# Predictions of a model fitted to DFT for materials that may not exist (not calculations)

Compound; Symmetry; Case; Method; Result
(011̄5)-oriented Zr₃B₂Cl₂ surface; R3̄m; -; ML-DFT-r2SCAN; E_vac − EF 3.9 eV
SrI₂O₆; C2/c; at 300 kelvin; ML-DFT-r2SCAN; lattice thermal conductivity κl in the absence of isotopic disorder 1.5 W m-1 K-1
Ta (110) coating on PbWO₄ (101); -; -; ML-r²SCAN+rVV10 with HSE06 band edges; n-type Schottky barrier 1.3 eV
Sr2ZnTeO6; C2/m; -; ML-DFT-r2SCAN; elastic shear modulus 45 GPa